Ir₈Ga₇Nb₄Mn₃ (space group Pmm2)
functional: ML-r²SCAN, from the Fermi surface
direction-averaged plasma frequency: 2.21 eV

Ni₄Co₈Hf₃ (space group Fm3̄m)
functional: ML-DFT (r2SCAN)
plasma energy ħω_p: 2.55 eV

Pt₂Ir₃Rh₂ (space group Cmmm)
functional: ML-DFT (r2SCAN)
plasma energy ħω_p: 7.30 eV

LaFeSn2 (space group P-1)
functional: ML-DFT (r2SCAN)
plasma energy ħω_p: 1.80 eV